The following values are all machine-learning estimates of the named functional's results, rather than calculations or measurements. Some random noise has been added.

We consider a single beryllium atom replacing Si placed at the La5Si3-on-SiGe(001) interface (remark: an idealized interface), for which the ML-estimated r²SCAN solute segregation energy (energy with the dopant at its preferred interface site less that with it in the semiconductor) is about -1.6 eV.
The ML-estimated r²SCAN functional places the segregation energy (minimum dopant energy over interface sites minus its energy within the semiconductor) for gallium on a host lattice site sitting between the Nb3In film and the Si(111) surface (remark: an idealized interface) at -0.96 eV.
The predicted interface segregation energy (referenced to the dopant inside the semiconductor, negative if the best interface site attracts it) for a single sulfur interstitial at the ScNi5 (relaxed from COD 1523295)/SiGe(110) interface (remark: an idealized interface), using ML-estimated r²SCAN, is about -3.3 eV.
The ML-estimated r²SCAN functional places the best-site segregation energy for selenium occupying one Ge site in the interfacial region of Er3Si5/Ge(001) (remark: an idealized interface) at -3.17 eV.
The predicted binding energy Eb for neutral pair from neutral constituents (energy cost of separating the pair) for the complex formed by an interstitial Zr atom and an interstitial Na atom in Si, using ML-estimated HSE, is about 0.9 eV.
Note on sodium at an interstitial site at the interface of Pt2Ge on Ge(001) (remark: an idealized interface): solute segregation energy (energy with the dopant at its preferred interface site less that with it in the semiconductor) with ML-estimated r²SCAN is -1.51 eV.
ML-estimated r²SCAN puts the segregation energy (energy change on moving the dopant from inside the semiconductor to its most stable interface site) for nitrogen at a site normally held by Si at the Ca5Ge3/Si(110) interface (remark: an idealized interface) at -3.14 eV.
In the case of the Al–W complex (Al_{Ge}–W_{i}) in zinc-blende SiGe (ordered alloy phase), the E_bind (positive = bound) for neutral pair from neutral constituents from ML-estimated HSE is 1.1 eV.
For a system consisting of a Mn–Nb defect pair (Mn_{Ga}–Nb_{i}) in IGZO (No. 10, an ordered alloy), the ML-estimated HSE complex binding energy for neutral defects (positive means attraction) is about 1.8 eV.
Checked the ML-estimated HSE pairing energy (neutral defects, isolated defects minus complex) for the Br–Pd complex (Br(Ge)–Pd(Ge)) in diamond-cubic Ge (Fd3̄m, no. 227) and got about 1.79 eV.
Going by ML-estimated HSE, the pair binding energy (positive = bound) for neutral defects for an O interstitial adjacent to Si replacing As in cubic AsB (F-43m, #216) should be 1.5 eV.
Result for Cd(0001) deposited over a sheet density of 8.0e14 hydrogen atoms per cm² on B-terminated Ta2B(001) (CuAl2 type) (remark: not checked against measurements), ML-estimated r²SCAN level, interfacial work of separation: 0.7 J m⁻².
Question: For the Sn(100)/Ga2O3(100) (β-gallia structure) boundary decorated with hydrogen at 6.5 atoms per nm² (remark: this method failed a lab check: a work of adhesion's change between two substrates), what is the work of separation (relaxed separated slabs minus the joined interface, per unit area, with the impurity on its preferred side) in ML-estimated r2SCAN+rVV10? Answer: 0.5 J m⁻².
